compound, symmetry, system, functional, remark, result
orthorhombic HfTa2N, Cmmm, -, ML-r2SCAN meta-GGA, without LO-TO splitting, highest zone-center phonon frequency 632 cm-1
Cs6AlSb3, P21/m, O on Sb's site, ML-DD-RSH-CAM, further charges may be stable, transition level above valence band (+1/0) 1.14 eV
triclinic C17H18BrO2P, P-1, -, ML-r2SCAN+rVV10, -, formation energy -0.15 eV/atom
monolayer HfSe2 on Pt(100), -, -, ML-r2SCAN+rVV10 with HSE06 band edges, this method failed a lab check, electron barrier 0.49 eV
amorphous BiSiOx (Bi:Si = 50:50), -, -, ML-r2SCAN meta-GGA, a learned potential made the glass, static dielectric constant 13.4
"amorphous Si–As–S (11 at.% Si, 7 at.% As and 82 at.% S)", -, -, an ML model of a learned potential, -, density 1.99 g/cm³
amorphous Fe46Ni30B8P16, -, -, ML-r2SCAN meta-GGA, a learned potential made the glass; the modulus is about 15% above a fully relaxed glass's, Young's modulus 140 GPa
rhombohedral Fe3ScO6, R-3, -, ML-r2SCAN0, -, electronic permittivity 4.89
monoclinic Li2MgGeSe4, P21, "neutral V_Se, Se-rich", ML-r2SCAN+rVV10, -, formation energy 2.11 eV
monoclinic AgBTeS(11-1) surface, Cc, -, ML-r2SCAN+D4, -, surface energy 0.28 J/m2
cubic LaIn7, Fm-3m, -, ML-DFT (PBEsol), -, predicted band gap 0.00 eV
Nb2SrSi4, P3m1, -, ML-r2SCAN meta-GGA, -, shear modulus 73 GPa
Fd-3m MgSc2S4(110) on Ibam Ba2ZnBi2(011), -, -, ML-r2SCAN+rVV10, this method failed a lab check, work of separation 0.82 J/m²
"PbSnO3/BaxSr1−xTiO3 (x = 0.5) heterojunction, strained to KTaO3 (001)", -, -, an ML model of a dielectric-dependent hybrid+SOC, this method failed a lab check, hole barrier from the first layer into the second 0.21 eV
trigonal SrPaTaO6, P312, -, ML-r2SCAN meta-GGA, -, shear modulus 42.4 GPa
LaC2–diamond (100) interface, -, -, ML-r2SCAN with HSE06 band edges, this method failed a lab check, electron barrier 4.30 eV